Estimates for ideal, clean interfaces

crystal  theory  remark  work of separation [J/m²]
I4/mmm PbF4(001) on R-3 CaPtF6(11-20)  ML-estimated r²SCAN+rVV10  -  0.55
Pm-3m ScPd3(110) on P4/mmm MnPt(110)  ML-estimated r²SCAN+rVV10  -  3.62
P4/mmm NbRu(111) on I4/mmm Dy2O2Te(102)  ML-estimated r²SCAN+rVV10  this method failed a lab check: work of separation  2.15
cubic ZrRu (100) grown on hexagonal Mn5Ge3 (10-10)  ML-estimated r²SCAN+rVV10  -  3.83
rock-salt ThSe (100) grown on tetragonal LaOCl (001)  ML-estimated r²SCAN+rVV10  this method failed a lab check: work of separation  0.93
interface between Mg (0001) and β-silicon nitride-type Si3N4 (0001)  ML-estimated r²SCAN+rVV10  this method failed its lab check  1.86
Pnma Ni2Ge(100) on P21/m Bi2In4S9(001)  ML-estimated r²SCAN+rVV10  this method failed a lab check: work of separation  1.33
C2/m Lu2Si2O7(110) on I-42d CuGaSe2(101)  ML-estimated r²SCAN+rVV10  -  0.48
Cmme Pb2OClF(010) on I4/mcm KN3(112)  ML-estimated r²SCAN+rVV10  -  0.29
monoclinic TiO (20-1) grown on monoclinic BiSe2 (100)  ML-estimated r²SCAN+rVV10  this method failed a lab check: work of separation  2.6
cubic BaNbO3 (100) grown on cubic MgS (100)  ML-estimated r²SCAN+rVV10  this method failed a lab check: work of separation  0.92
B2 VTc (100) grown on tetragonal GeO2 (100)  ML-estimated r²SCAN+rVV10  this method failed a lab check: work of separation  3.31
interface between Na (110) and YPO4 (100)  ML-estimated r²SCAN+rVV10  this method failed a lab check: a work of adhesion's change between two substrates  0.65
η′-Cu6Sn5 (001) grown on trigonal Te (10-10)  ML-estimated r²SCAN+rVV10  this method failed a lab check: work of separation  1.02
interface between Li (110) and Ta-terminated TaB2 (0001)  ML-estimated r²SCAN+rVV10  this method has passed no lab check, and failed one on pairs that react  2.42
cubic ZrRu (100) grown on tetragonal FePd (101)  ML-estimated r²SCAN+rVV10  -  3.86
rhombohedral NaScO2 (0001) grown on trigonal Cs2PtC2 (11-20)  ML-estimated r²SCAN+rVV10  -  0.67
tetragonal BaCu2O2 (100) grown on monoclinic ScAl3N4 (010) [wurtzite (11-20)]  ML-estimated r²SCAN+rVV10  -  2.05
cubic LaTe (100) grown on orthorhombic AuSn4 (010)  ML-estimated r²SCAN+rVV10  -  1.3
P-3m1 ZrTe2(0001) on P6/mmm BaAg5(10-10)  ML-estimated r²SCAN+rVV10  -  1.08
fcc Al (100) grown on hexagonal Tc (10-10)  ML-estimated r²SCAN+rVV10  -  4.24
cubic Ir (111) grown on cubic BaZrO3 (100)  ML-estimated r²SCAN+rVV10  this method failed a lab check: work of separation  1.46
A15 Cr3Si (110) grown on β′-TaRu (101)  ML-estimated r²SCAN+rVV10  -  5.39
hexagonal Tc (0001) grown on tetragonal BaMoO4 (001)  ML-estimated r²SCAN+rVV10  this method failed a lab check: work of separation  1.17
monoclinic NbSb2 (10-1) grown on hexagonal Ru (10-10)  ML-estimated r²SCAN+rVV10  -  2.86
interface between Os (0001) and VN (110)  ML-estimated r²SCAN+rVV10  this method has passed no lab check, and failed one on pairs that react  3.94
β-Ta2N (10-10) grown on orthorhombic Pd3B (010)  ML-estimated r²SCAN+rVV10  -  4.05
P21/c Pd7Se2(100) on P-3m1 HfS2(0001)  ML-estimated r²SCAN+rVV10  this method failed a lab check: work of separation  0.84
B2 TbMg (110) grown on orthorhombic PtSi (101)  ML-estimated r²SCAN+rVV10  -  3.29
rhombohedral KLaS2 (10-14) grown on orthorhombic AlO2H (100)  ML-estimated r²SCAN+rVV10  -  0.59
C15 YPt2 (100) grown on tetragonal Cr5B3 (001)  ML-estimated r²SCAN+rVV10  -  4.07
Cmcm ScGe(010) on Fd-3m LaRh2(111)  ML-estimated r²SCAN+rVV10  -  2.18